Calculated results with some random noise added

approximate HSE06 run on β-Ga2O3 (space group C2/m), In on Ga's site next to Mg on Ga's site finished: trap level E_t − E_v (0/1-) = 1.16 eV
approximate HSE06 run on zinc-blende gallium monoarsenide, (Zn_Ga–O_As) defect complex finished: binding energy for (O_As-Zn_Ga) (q = 0) from O_As (q = +1) + Zn_Ga (q = -1) (positive = bound) = 1.03 eV